Surrogate-model predictions

{"formula": "HfZrO4", "sg": "Pc", "case": "interstitial C next to interstitial H, an ordered alloy", "xc": "ML-HSE06", "remark": "shallow levels aren't counted", "+1/-1 ionization level above the VBM [eV]": 3.36}
{"formula": "β-Si3N4", "case": "Sr on the Si site beside Hf substituting for Si", "xc": "ML-HSE06", "remark": "shallow levels aren't counted", "energy of the +1/0 transition above the valence band top [eV]": 0.49}